Surrogate-model predictions

compound, method, remark, work of separation [J/m²]
Hf(0001)–Nb-terminated Nb₂AlC(0001) interface, ML-predicted r2SCAN+rVV10, "this method has passed no lab check, and failed one on pairs that react", 4.66
α-Ga(001) deposited on monoclinic As₂S₃(010), ML-predicted r2SCAN+rVV10, this method failed a lab check: work of separation, 0.39
tetragonal LaCuOSe(102) deposited on cubic SrF₂(110), ML-predicted r2SCAN+rVV10, -, 0.72
B2 TbZn(110) deposited on orthorhombic MoP₂(111), ML-predicted r2SCAN+rVV10, -, 2.91
Fm-3m SnF3(110) on F-43m CdS(110), ML-predicted r2SCAN+rVV10, -, 0.34
P-3m1 Ti2O(0001) on P-3m1 NiTe2(0001), ML-predicted r2SCAN+rVV10, -, 2.72
orthorhombic ZrSi(001) deposited on hexagonal WSe₂(0001), ML-predicted r2SCAN+rVV10, this method failed a lab check: work of separation, 0.63
R-3m LiPb(10-11) on Pm-3m HoMg(100), ML-predicted r2SCAN+rVV10, -, 1.97
trigonal ThCu₂P₂(0001) deposited on cubic OsSi(100), ML-predicted r2SCAN+rVV10, -, 2.49
Pm-3m YbHg(100) on Fm-3m BaF2(110), ML-predicted r2SCAN+rVV10, this method failed a lab check: work of separation, 0.84
cubic FeCo(110) deposited on double perovskite Ca₃WO₆(101̄), ML-predicted r2SCAN+rVV10, this method failed a lab check: work of separation, 1.69
Fm-3m PrH2(110) on Pa-3 PdSb2(100), ML-predicted r2SCAN+rVV10, -, 1.48
orthorhombic Mo₂C(010) deposited on tetragonal NbPd₃(101), ML-predicted r2SCAN+rVV10, -, 5.28
Cmcm YGe(010) on R-3m Pt2Te3(0001), ML-predicted r2SCAN+rVV10, -, 1.26
hexagonal TiB₂(0001) deposited on cubic MgPd(100), ML-predicted r2SCAN+rVV10, -, 4.3
face-centered cubic Ag(110) deposited on cubic MgAu(111), ML-predicted r2SCAN+rVV10, -, 2.16
hexagonal TiB₂(101̄1) deposited on B1 MgO(100), ML-predicted r2SCAN+rVV10, this method failed a lab check: work of separation, 0.84
Ir(111)–Si-terminated V₃Si(111) interface, ML-predicted r2SCAN+rVV10, "this method has passed no lab check, and failed one on pairs that react", 5.02
D03-ordered Fe₃Al(100) deposited on tetragonal Pd₄Se(110), ML-predicted r2SCAN+rVV10, -, 4.17
hexagonal close-packed Os(101̄1) deposited on hexagonal Tb(101̄0), ML-predicted r2SCAN+rVV10, -, 4.46
Fm-3m LaSb(100) on Ia-3 AgSbF6(110), ML-predicted r2SCAN+rVV10, this method failed a lab check: work of separation, 0.77
C49 HfGe₂(001) deposited on face-centered cubic Pd(110), ML-predicted r2SCAN+rVV10, -, 3.89
hexagonal Ho(0001) deposited on trigonal HfTe₂(0001), ML-predicted r2SCAN+rVV10, -, 1.58
P63/mmc Ta3AlC2(0001) on P63/mmc Ti2AlN(0001), ML-predicted r2SCAN+rVV10, -, 6.26